Estimates, from a fitted model

Columns: ML-estimated Debye characteristic temperature [K]; ML-estimated enthalpy of formation from the elements [eV atom⁻¹]; ML-estimated thermal conductivity [W/(cm K)]; ML-estimated Young's modulus [GPa]; ML-estimated linear thermal expansion coefficient [10⁻⁶ K⁻¹]
Cl2MnNd = 210 -1.79 0.0249 48 19.4
Lu0.8Ta0.2Fe3Al12 = 500 -0.30 0.060 180 13.5
HgNa2SnTe4 = 130 -0.53 0.00479 21 25.4
orthorhombic BaCeSe6Si2 (space group Pmc2_1) = 210 -1.42 0.0073 48 13.1
CoCu2Mn2O2Se2 = 240 -0.94 0.0177 80 12.9
CdBr = 140 -0.80 0.0111 24 38.0
LaSn2P1.67Ge0.33 = 270 -0.73 0.116 90 12.8
Co0.2Fe0.8Sb2O4F0.49 = 280 -1.55 0.0172 60 11.1
Au18Co6Mn32Ni44 = 320 -0.18 0.319 160 12.6
LiMnF3 = 470 -3.05 0.0261 80 19.6
Cu3O12PdRu4 = 440 -0.99 0.050 180 7.8
Ba0.42Ni4Sb8.28Sn3.72 = 270 -0.27 0.170 110 13.8
trigonal C3Cl8 (space group P-3m1) = 170 -0.18 0.0194 10 37.7
In6Ni4PtTm3 = 250 -0.57 0.205 110 14.1
CoDyGe = 340 -0.71 0.0287 150 11.6
Au3Co4Sn13 = 220 -0.14 0.192 100 16.3
SrIn0.5Al0.5Si = 280 -0.46 0.107 80 14.1
monoclinic KLu0.94La0.06W2O8 (space group C2/c) = 300 -2.70 0.0299 100 10.0
NaO4Si2 = 570 -2.97 0.0370 100 12.8
Ca2MgO3 = 690 -3.21 0.112 210 12.1
LuPt5Sn2 = 220 -0.82 0.102 150 10.5
NaTa3Y18Rh18N8 = 280 -0.97 0.108 140 9.9
TaSe1.57Te0.43 = 180 -0.80 0.052 65 11.1
AsCoHf = 370 -0.85 0.063 240 9.3